Machine-learning estimates, not calculations

Compound & Theory & Remark & Interfacial work of separation [J/m2] \\
\hline
hexagonal MnTe(0001) on top of tetragonal Ba$_{2}$HfS$_{4}$(110) & ML-predicted r2SCAN+rVV10 & - & 0.71 \\
tetragonal PdHg(110) on top of orthorhombic CrB(021) & ML-predicted r2SCAN+rVV10 & - & 3.07 \\
orthorhombic Rb$_{2}$PtS$_{2}$(011) on top of zinc-blende BN(110) & ML-predicted r2SCAN+rVV10 & - & 0.49 \\
B2 PrHg(100) on top of orthorhombic InPO$_{4}$(011) & ML-predicted r2SCAN+rVV10 & this method failed a lab check: work of separation & 2.89 \\
tetragonal MoO$_{2}$(100) on top of H-phase Ti$_{2}$AlN(10$\bar{1}$0) & ML-predicted r2SCAN+rVV10 & - & 2.01 \\
D03 Fe$_{3}$Si(100) on top of face-centered cubic Pt(100) & ML-predicted r2SCAN+rVV10 & - & 6.47 \\
tetragonal BiOCl(001) on top of orthorhombic ThSe$_{2}$(100) & ML-predicted r2SCAN+rVV10 & - & 0.31 \\
body-centered cubic Ta(110) on top of tetragonal CuAu(110) & ML-predicted r2SCAN+rVV10 & - & 4.3 \\